ML estimates for known or invented materials (not simulated directly)

[ML-r²SCAN+rVV10] single-layer SnS2 in contact with Cu3Au (111): unrelaxed work of separation W_sep = 1.33 J/m2
[ML-r²SCAN+rVV10] single-layer WSe2 in contact with Fe (110): unrelaxed work of separation W_sep = 1.19 J/m2
[ML-r²SCAN+rVV10] monolayer α-In2Se3 (octahedral In down) on NiSi2(110): unrelaxed work of separation W_sep = 0.71 J/m2
[ML-r²SCAN+rVV10] single-layer α-In2Se3 (tetrahedral In down) in contact with WSi2 (110): unrelaxed work of separation W_sep = 1.67 J/m2
[ML-r²SCAN+rVV10] monolayer phosphorene on Ti(0001): unrelaxed work of separation W_sep = 5.78 J/m2
[ML-r²SCAN+rVV10] single-layer SnO in contact with RuO2 (110): unrelaxed work of separation W_sep = 1.58 J/m2
[ML-r²SCAN+rVV10] single-layer WS2 in contact with Ti2CCl2: unrelaxed work of separation W_sep = 0.30 J/m2
[ML-r²SCAN+rVV10] monolayer h-BN on NiSi2(111): unrelaxed work of separation W_sep = 0.28 J/m2
[ML-r²SCAN+rVV10] single-layer antimonene in contact with Ni (111): unrelaxed work of separation W_sep = 1.63 J/m2
[ML-r²SCAN+rVV10] single-layer PtSe2 in contact with TiC (100): unrelaxed work of separation W_sep = 0.65 J/m2
[ML-r²SCAN+rVV10] single-layer α-In2Se3 (tetrahedral In down) in contact with Ti (10-11): unrelaxed work of separation W_sep = 6.28 J/m2
[ML-r²SCAN+rVV10] single-layer WSSe (S side down) in contact with Pd (100): unrelaxed work of separation W_sep = 1.50 J/m2
[ML-r²SCAN+rVV10] single-layer α-In2Se3 (tetrahedral In down) in contact with Cd (10-10): unrelaxed work of separation W_sep = 0.32 J/m2
[ML-r²SCAN+rVV10] single-layer antimonene in contact with Ru (11-20): unrelaxed work of separation W_sep = 4.67 J/m2
[ML-r²SCAN+rVV10] monolayer WSSe (S side down) on Ru(10-11): unrelaxed work of separation W_sep = 1.58 J/m2
[ML-r²SCAN+rVV10] single-layer GeS in contact with IrO2 (110): unrelaxed work of separation W_sep = 2.77 J/m2
[ML-r²SCAN+rVV10] monolayer MoTe2 on PtTe2: unrelaxed work of separation W_sep = 0.28 J/m2
[ML-r²SCAN+rVV10] single-layer BiOI in contact with Mg (0001): unrelaxed work of separation W_sep = 0.25 J/m2
[ML-r²SCAN+rVV10] single-layer ZrS3 in contact with TiN (110): unrelaxed work of separation W_sep = 2.94 J/m2
[ML-r²SCAN+rVV10] single-layer h-BN in contact with Bi (0001): unrelaxed work of separation W_sep = 0.23 J/m2
[ML-r²SCAN+rVV10] single-layer GaSe in contact with Ni (110): unrelaxed work of separation W_sep = 1.13 J/m2
[ML-r²SCAN+rVV10] single-layer α-In2Se3 (tetrahedral In down) in contact with RuO2 (110): unrelaxed work of separation W_sep = 0.40 J/m2
[ML-r²SCAN+rVV10] monolayer PdSe2 on VTe2: unrelaxed work of separation W_sep = 0.27 J/m2
[ML-r²SCAN+rVV10] monolayer GaS on Cr(110): unrelaxed work of separation W_sep = 1.52 J/m2